CaS(100) (Fm-3m)/AlInN2(100) (Pmc21) [wurtzite (11-20)] interface / ML-r²SCAN+rVV10 with HSE06 band edges / valence offset (film less substrate): -0.43 eV
InAs1−xPx (x = 0.625)/In0.9375Ga0.0625As0.1875P0.8125 interface, (110) orientation, at the in-plane lattice constant of GaSb / ML-HSE06 + spin-orbit coupling (remark: this method failed a lab check) / electron barrier from the first layer into the second: 0.02 eV
BaHfZr3O9 (P-6c2), Ba migration by the vacancy mechanism, charge: 2, path: the easiest / ML-r²SCAN on a learned potential's paths / migration barrier: 1.66 eV
TiCrTe (F-43m) / ML-DD-RSH-CAM with spin-orbit coupling / predicted band gap: 0.37 eV
Be2GaPN4 (Pc), point defect Na_i / an ML model of the study of a defect (r²SCAN, against HSE06's band edges) (remark: further charges may be stable) / defect's formation energy in mid-gap, under the growth that favours it: 5.36 eV
CdBe3Se4 (P-43m), temperature: 300 / ML-r²SCAN+rVV10 / mean lattice thermal conductivity with one isotope of each element at 300 K by the Boltzmann equation in r2SCAN: 15.1 W/(m K)
Ce(111)/Al-ended V2AlC(0001) interface / ML-r²SCAN+rVV10 (remark: this method failed a lab check) / work of separation: 2.77 J/m²
Y4Bi2AsSe (P2/m) / ML-r²SCAN+rVV10 / predicted band gap: 0.00 eV